According to ML-r²SCAN+rVV10, amorphous As26In5Se69 (remark: a learned potential made the glass) has a material density of 4.52 g/cm3.
According to ML-r²SCAN with HSE06's shift, amorphous Ba nitride (remark: a learned potential made the glass; this method failed a lab check) has a predicted Tauc-plot optical bandgap of 2.11 eV.
At the ML-r²SCAN+rVV10 level, Zr3Hg4Pd9Au2 (P-6m2) shows a ΔE_f of -0.50 eV atom⁻¹.
According to an ML model of a dielectric-dependent hybrid + SOC, the β-(In0.125Ga0.875)2O3/β-(In0.25Ga0.75)2O3 heterojunction, strained to β-Al0.25Ga1.75O3 (010) (remark: this method failed a lab check) has a conduction band lineup (second layer measured from the first layer) of -0.28 eV.
According to ML-HSE06 + SOC, the Si/SiGe (Ge content 25%) heterojunction, strained to Si0.5Ge0.5 (001) (remark: this method failed a lab check) has a conduction band lineup (second layer measured from the first layer) of 0.21 eV.
At the ML-r²SCAN+rVV10 level, the Ag4MnTe4(102) surface (I-42m) shows an E_vac − E_F of 5.44 eV.
At the ML-r²SCAN+rVV10 with HSE06 band edges level, interstitial Zn in ZnV2O2F8 (P-1) (remark: further charges may be stable) shows an E(0/-) - E_VBM of 4.78 eV.
At the ML-r²SCAN+rVV10 level, amorphous H43Si41P9Y7 oxide (remark: a learned potential made the glass) shows an E_form of -2.61 eV atom⁻¹.
According to ML-r2SCAN, V2B (Cmcm) has a predicted bandgap of 0.00 eV.
At the ML-r2SCAN level, Ti51Al39Zr10 metallic glass (remark: a learned potential made the glass) shows a material density of 4.24 g/cm3.
At the ML-r2SCAN level, amorphous 49.5Nb2O5·33.9La2O3·16.5SiO2 (remark: a learned potential made the glass) shows a low-frequency dielectric constant of 20.8.
According to ML-r2SCAN, La2RuGe2 (C2/m) has a Drude plasma frequency of 1.84 eV.